Machine-learning estimates, not calculations

P6/mmm YCo5(10-10) on Pnna GeAsSe(001) by ML-r2SCAN+rVV10 (remark: this method failed a lab check: work of separation) => separation work 1.68 J/m^2